Learned estimates of DFT results (not first-principles results)

ML-r2SCAN with spin–orbit coupling run on C12H8Cl2RhN2 in C2/c finished: SOC-corrected r2SCAN band gap = 1.0 eV
ML-r2SCAN with spin–orbit coupling run on Rb2K3NaI6 in Cm finished: SOC-corrected r2SCAN band gap = 4.2 eV
ML-r2SCAN with spin–orbit coupling run on C17H13N in C2/c finished: SOC-corrected r2SCAN band gap = 3.0 eV
ML-r2SCAN with spin–orbit coupling run on C28H34InN6O10 in P-1 finished: SOC-corrected r2SCAN band gap = 2.8 eV
ML-r2SCAN with spin–orbit coupling run on V5H6AgClN4O6 in P-1 finished: SOC-corrected r2SCAN band gap = 0.6 eV
ML-r2SCAN with spin–orbit coupling run on CsPbScBr6 in P312 finished: SOC-corrected r2SCAN band gap = 3.2 eV
ML-r2SCAN with spin–orbit coupling run on RbKYCl5 in C2/c finished: SOC-corrected r2SCAN band gap = 5.4 eV
ML-r2SCAN with spin–orbit coupling run on NaCaLa(O2)F4 in Cm finished: SOC-corrected r2SCAN band gap = 4.1 eV
ML-r2SCAN with spin–orbit coupling run on NaZnRhF6 in P312 finished: SOC-corrected r2SCAN band gap = 2.7 eV
ML-r2SCAN with spin–orbit coupling run on HgMgS2 in Pnma finished: SOC-corrected r2SCAN band gap = 1.8 eV
ML-r2SCAN with spin–orbit coupling run on C5H12ScN in P21/c finished: SOC-corrected r2SCAN band gap = 3.8 eV
ML-r2SCAN with spin–orbit coupling run on PbGa2Cl8 in C2/m finished: SOC-corrected r2SCAN band gap = 3.9 eV
ML-r2SCAN with spin–orbit coupling run on Mg2GaTaO6 in P4mm finished: SOC-corrected r2SCAN band gap = 3.3 eV
ML-r2SCAN with spin–orbit coupling run on PbB2O3F2 in P31m finished: SOC-corrected r2SCAN band gap = 5.3 eV
ML-r2SCAN with spin–orbit coupling run on CuGaFCl3 in P1 finished: SOC-corrected r2SCAN band gap = 2.1 eV
ML-r2SCAN with spin–orbit coupling run on Cs2Mg4ZnHg3As4P2 in Imm2 finished: SOC-corrected r2SCAN band gap = 0.7 eV
ML-r2SCAN with spin–orbit coupling run on Tl2ZnIn2GeSe7 in Imm2 finished: SOC-corrected r2SCAN band gap = 1.3 eV
ML-r2SCAN with spin–orbit coupling run on Rb3NaRuBr6 in R-3c finished: SOC-corrected r2SCAN band gap = 1.7 eV
ML-r2SCAN with spin–orbit coupling run on CeP2O6F2 in P-3m1 finished: SOC-corrected r2SCAN band gap = 1.5 eV
ML-r2SCAN with spin–orbit coupling run on Cs2Ca2Be3F12 in P213 finished: SOC-corrected r2SCAN band gap = 8.0 eV
ML-r2SCAN with spin–orbit coupling run on C14H18Ag2I4N2 in P-1 finished: SOC-corrected r2SCAN band gap = 1.9 eV
ML-r2SCAN with spin–orbit coupling run on MgIn2SiN4 in I-42m finished: SOC-corrected r2SCAN band gap = 1.7 eV
ML-r2SCAN with spin–orbit coupling run on KNa2AuO2 in Pnnm finished: SOC-corrected r2SCAN band gap = 2.5 eV
ML-r2SCAN with spin–orbit coupling run on S3BiP in P21/c finished: SOC-corrected r2SCAN band gap = 1.2 eV